ML-DFT (r2SCAN) predicts that YRh on GaSb(001) has an interface energy of -0.19 J/m². ML-DFT (r2SCAN) predicts that non-crystalline Co62Sc28Mo10 (remark: a learned potential made the glass) has a density of 6.80 g/cm³. ML-DFT (r2SCAN) gives Sr2Al3Ge(100) (Cm) a surface energy of 0.73 J/m2. ML-DFT (r2SCAN) predicts that La5Si3 on an InGaAs2(001) substrate has an interface energy of -1.66 J/m². ML-r²SCAN+rVV10 with HSE06 band edges predicts that a tetragonal Mo5Si3(110)/rhombohedral Ba3Nb2O8(0001) stack (remark: this method failed a lab check) has an electron barrier of 1.39 eV. ML-r²SCAN+rVV10 gives amorphous Al56B24Na16Sr4 oxide (remark: a learned potential made the glass) a density of 2.67 g/cm³. ML-DFT (r2SCAN) gives non-crystalline Ni94B6 (remark: a learned potential made the glass) a density of 8.86 g/cm³. ML-r²SCAN+rVV10 gives RbLiIn2Cl8 (R-3) a hole mass of 7.3 m_e. ML-r²SCAN+rVV10 predicts that amorphous Ag13Si87 (remark: a learned potential made the glass) has a Young's modulus of 95 GPa. ML-hybrid DFT (HSE06) gives Ba2MnScS5 (Cmc21) a predicted band gap of 0.55 eV. ML-DFT (r2SCAN) predicts that MgNb4O11 (P3m1) has a static dielectric constant of 41.1. ML-r²SCAN+rVV10 predicts that CuZn(110) on Pt2Si(100) (remark: this method failed a lab check) has a work of separation of 3.01 J/m². ML-r²SCAN+rVV10 with HSE06 band edges predicts that a Ge dopant on a Sb site in InGa2Sb3 (Cc) (in the growth that favours it most) (remark: further charges may be stable) has a formation energy with Fermi level in mid gap of 0.11 eV. ML-r²SCAN+U predicts that K2YCl5 (C2/m) has a shear modulus of 7.8 GPa. ML-r²SCAN+rVV10 predicts that the NiS homobilayer (remark: this method failed a lab check) has a work of separation of 0.454 J/m². ML-r²SCAN+U+rVV10 predicts that YCr(PO4)2 (P-3m1) has a formation energy of -2.87 eV/atom. ML-DFT (r2SCAN) predicts that ZnSiN2 (I-42d) (remark: without LO-TO splitting) has a highest zone-center phonon of 897 cm-1. ML-hybrid DFT (HSE06) gives CdSO4·H2O (P21/c) a predicted band gap of 5.66 eV. ML-DFT (r2SCAN) gives YZn3As3 (P6_3/mmc) (temperature: 300) a mean lattice thermal conductivity with one isotope of each element at 300 K by the Boltzmann equation in r2SCAN of 2.78 W/(m K). ML-RPBE predicts that Dy3HoV3In10Co4Ag(10-1) (P2/m) has an adsorption energy of H by RPBE of -0.46 eV. ML-DFT (r2SCAN) gives a dilute Cr solute in Pt (Fm-3m) a heat of solution from its element of -1.54 eV. ML-r²SCAN+rVV10 predicts that Sc4FeBr6 (C2/c) has a predicted band gap of 0.55 eV. ML-DFT (r2SCAN) predicts that Y2Pd3AgSi4 (P-4m2) has a predicted band gap of 0.00 eV. ML-r²SCAN with HSE06 band edges gives Y2In on an α-Ga2O3(0001) substrate (remark: this method failed a lab check) an electron barrier of -0.02 eV.